Q: What does ML-r2SCAN meta-GGA give for the a-SiO₂/thulium oxide/a-HfO₂ heterostructure with an interlayer cation sheet density of 3.6×10¹⁴ cm⁻² (remark: a learned potential made the glass; this method failed a lab check; the HfO2 is largely crystalline)?
A: The threshold shift is -0.244 V.

Q: What does ML-r2SCAN meta-GGA give for the a-SiO₂/a-HfO₂ interface with Ra–Mg oxide interlayer (cation ratio 75:25) (remark: a learned potential made the glass; this method failed a lab check; the HfO2 is largely crystalline)?
A: The threshold shift is -0.997 V.

Q: What does ML-r2SCAN meta-GGA give for the a-SiO₂/a-HfO₂ interface with Na–Be oxide interlayer (cation ratio 75:25) (remark: a learned potential made the glass; this method failed a lab check; the HfO2 is largely crystalline)?
A: The threshold shift is -1.317 V.

Q: What does ML-r2SCAN meta-GGA give for amorphous SiO2/HfO2 with an oxide layer of 75% Mo and 25% Li (remark: a learned potential made the glass; this method failed a lab check; the HfO2 is largely crystalline)?
A: The threshold shift is -0.570 V.